Machine-learning estimates, not calculations

| compound | symmetry | case | theory | remark | result |
|---|---|---|---|---|---|
| rhombohedral lanthanum aluminate | - | vacancy-sodium pair ($\mathrm{v_{Al}}$–$\mathrm{Na_{i}}$) | ML-predicted HSE | - | E$_{bind}$ for ($\mathrm{v_{Al}}$–$\mathrm{Na_{i}}$)$^{+2}$ formed from $\mathrm{v_{Al}}^{+1}$ + $\mathrm{Na_{i}}^{+1}$ (isolated defects minus complex) 1.27 eV |
| alpha-alumina | R$\bar{3}$c, No. 167 | niobium-phosphorus pair ($\mathrm{Nb_{Al}}$–$\mathrm{P_{O}}$) | ML-predicted HSE | - | E$_{bind}$ for ($\mathrm{Nb_{Al}}$–$\mathrm{P_{O}}$)$^{+7}$ formed from $\mathrm{Nb_{Al}}^{+2}$ + $\mathrm{P_{O}}^{+5}$ (isolated defects minus complex) -2.59 eV |
| β-Ga2O3 | C2/m | Cd on Ga's site next to interstitial Ga | ML-estimated HSE | - | E$_{bind}$ for ($\mathrm{Cd_{Ga}}$–$\mathrm{Ga_{i}}$)$^{+2}$ formed from $\mathrm{Cd_{Ga}}^{-1}$ + $\mathrm{Ga_{i}}^{+3}$ (isolated defects minus complex) 1.81 eV |
| SiO2 | P3221 | Br migration by the interstitial mechanism, α-quartz, charge -1 | surrogate r²SCAN | - | migration barrier 0.3 eV |
| 4H-silicon carbide | - | carbon-indium pair ($\mathrm{C_{Si}}$–$\mathrm{In_{Si}}$) | surrogate HSE | shallow levels aren't counted | acceptor ionization energy (0/−1) 0.67 eV |
| zinc-blende indium phosphide | F$\bar{4}$3m, No. 216 | germanium-copper pair ($\mathrm{Ge_{In}}$–$\mathrm{Cu_{i}}$) | ML-HSE | shallow levels aren't counted | (+2/0) transition level above the valence band 1.33 eV |
| cubic magnesium oxide | Fm$\bar{3}$m, No. 225 | indium-titanium pair ($\mathrm{In_{Mg}}$–$\mathrm{Ti_{Mg}}$) | ML-HSE | - | E$_{bind}$ for ($\mathrm{In_{Mg}}$–$\mathrm{Ti_{Mg}}$)$^{+2}$ formed from $\mathrm{In_{Mg}}^{+1}$ + $\mathrm{Ti_{Mg}}^{+1}$ (isolated defects minus complex) -0.4 eV |
| garnet YAG | - | gallium interstitial migration, triply positive | ML-r²SCAN | - | migration barrier 0.83 eV |
| C-type yttrium oxide | - | germanium-zinc pair ($\mathrm{Ge_{Y}}$–$\mathrm{Zn_{Y}}$) | ML-predicted HSE | - | E$_{bind}$ for ($\mathrm{Ge_{Y}}$–$\mathrm{Zn_{Y}}$)$^{-3}$ formed from $\mathrm{Ge_{Y}}^{-2}$ + $\mathrm{Zn_{Y}}^{-1}$ (isolated defects minus complex) -0.02 eV |
| rutile tin dioxide | - | nitrogen-hydrogen pair ($\mathrm{N_{O}}$–$\mathrm{H_{i}}$) | ML-estimated HSE | shallow levels aren't counted | donor ionization energy (+1/0) 1.81 eV |
| wurtzite AlN | P63mc | vacancy of N next to interstitial Cr | surrogate HSE | - | E$_{bind}$ for E$_F$ at midgap (isolated defects minus complex) 1 eV |
| monoclinic IGZO | P2/m, No. 10 | silver-vacancy pair ($\mathrm{Ag_{In}}$–$\mathrm{v_{Zn}}$), ordered alloy phase | estimated HSE | - | E$_{bind}$ for ($\mathrm{Ag_{In}}$–$\mathrm{v_{Zn}}$)$^{-3}$ formed from $\mathrm{Ag_{In}}^{-1}$ + $\mathrm{v_{Zn}}^{-2}$ (isolated defects minus complex) -0.26 eV |
| wurtzite gallium nitride | - | silver interstitial migration, singly positive | ML-predicted r²SCAN | - | migration barrier 0.72 eV |
| cuprite (Cu2O) | - | B on Cu's site next to Be on Cu's site | ML-estimated HSE | shallow levels aren't counted | (+2/+1) double donor level above the valence band 0.72 eV |
| zinc-blende ZnSe | - | cobalt-copper pair ($\mathrm{Co_{i}}$–$\mathrm{Cu_{i}}$) | estimated HSE | - | E$_{bind}$ for ($\mathrm{Co_{i}}$–$\mathrm{Cu_{i}}$)$^{+2}$ formed from $\mathrm{Co_{i}}^{+1}$ + $\mathrm{Cu_{i}}^{+1}$ (isolated defects minus complex) -0.14 eV |
| TiO2 | I41/amd | I migration by the interstitial mechanism, anatase, charge -1 | estimated r²SCAN | - | migration barrier 0.96 eV |
| zinc-blende cadmium telluride | - | migration of the $\mathrm{Ge_{Cd}}$–$\mathrm{v_{Cd}}$ pair, net charge 0 | ML-estimated r²SCAN | - | migration barrier 1.8 eV |
| monoclinic hafnium oxide | - | bromine-sulfur pair ($\mathrm{Br_{O}}$–$\mathrm{S_{O}}$) | ML-estimated HSE | shallow levels aren't counted | (+7/+5) transition level above the valence band 0.73 eV |
| ordered zinc-blende InGaAs$_2$ | - | migration of the $\mathrm{Se_{As}}$–$\mathrm{v_{As}}$ pair, doubly negative | ML-r²SCAN | - | migration barrier 2.68 eV |
| fluorite ceria | - | strontium-tellurium pair ($\mathrm{Sr_{Ce}}$–$\mathrm{Te_{O}}$) | estimated HSE | shallow levels aren't counted | (+4/+2) transition level above the valence band 1.19 eV |
| β-Si3N4 | P63/m | interstitial Na next to interstitial O | estimated HSE | - | E$_{bind}$ for ($\mathrm{Na_{i}}$–$\mathrm{O_{i}}$)$^{+1}$ formed from $\mathrm{Na_{i}}^{+1}$ + $\mathrm{O_{i}}^{0}$ (isolated defects minus complex) 0.55 eV |
| monoclinic HZO | Pc, No. 7 | aluminum-boron pair ($\mathrm{Al_{Zr}}$–$\mathrm{B_{Hf}}$), ordered alloy phase | estimated HSE | shallow levels aren't counted | (+1/0) donor level above the valence band 0.8 eV |
| cubic carbon | Fd$\bar{3}$m, No. 227 | carbon-lithium pair ($\mathrm{C_{i}}$–$\mathrm{Li_{i}}$) | surrogate HSE | - | E$_{bind}$ for ($\mathrm{C_{i}}$–$\mathrm{Li_{i}}$)$^{0}$ formed from $\mathrm{C_{i}}^{-1}$ + $\mathrm{Li_{i}}^{+1}$ (isolated defects minus complex) 4.21 eV |
| rutile germanium dioxide | - | carbon-fluorine pair ($\mathrm{C_{O}}$–$\mathrm{F_{O}}$) | ML-predicted HSE | - | E$_{bind}$ for ($\mathrm{C_{O}}$–$\mathrm{F_{O}}$)$^{0}$ formed from $\mathrm{C_{O}}^{-1}$ + $\mathrm{F_{O}}^{+1}$ (isolated defects minus complex) 0.73 eV |
| hexagonal boron nitride | - | carbon-fluorine pair ($\mathrm{C_{N}}$–$\mathrm{F_{N}}$) | ML-HSE | - | E$_{bind}$ for ($\mathrm{C_{N}}$–$\mathrm{F_{N}}$)$^{-1}$ formed from $\mathrm{C_{N}}^{-1}$ + $\mathrm{F_{N}}^{0}$ (isolated defects minus complex) 0.73 eV |
| zinc-blende GaP | F-43m | B on Ga's site next to Y on Ga's site | ML-HSE | - | E$_{bind}$ for neutral pair from neutral constituents (isolated defects minus complex) 0.23 eV |
| c-indium oxide | - | arsenic-germanium pair ($\mathrm{As_{O}}$–$\mathrm{Ge_{In}}$) | ML-predicted HSE | shallow levels aren't counted | (+6/+4) transition level above the valence band 0.78 eV |
| diamond cubic silicon | Fd$\bar{3}$m, No. 227 | palladium-carbon pair ($\mathrm{Pd_{Si}}$–$\mathrm{C_{i}}$) | estimated HSE | - | E$_{bind}$ for neutral pair from neutral constituents (isolated defects minus complex) 1.6 eV |
| wurtzite zinc oxide | - | migration of the $\mathrm{As_{O}}$–$\mathrm{v_{O}}$ pair, singly positive | ML-HSE | - | migration barrier 1.92 eV |
| tetragonal hafnium silicate | I4$_1$/amd, No. 141 | potassium-vacancy pair ($\mathrm{K_{Hf}}$–$\mathrm{v_{Hf}}$) | estimated HSE | - | E$_{bind}$ for ($\mathrm{K_{Hf}}$–$\mathrm{v_{Hf}}$)$^{-7}$ formed from $\mathrm{K_{Hf}}^{-3}$ + $\mathrm{v_{Hf}}^{-4}$ (isolated defects minus complex) -2.06 eV |
| zinc-blende boron arsenide | - | hafnium interstitial migration, net charge 0 | surrogate HSE | - | migration barrier 2.81 eV |
| 2H-tungsten disulfide | - | tellurium-chlorine pair ($\mathrm{Te_{S}}$–$\mathrm{Cl_{i}}$) | ML-HSE | - | E$_{bind}$ for neutral pair from neutral constituents (isolated defects minus complex) 0.01 eV |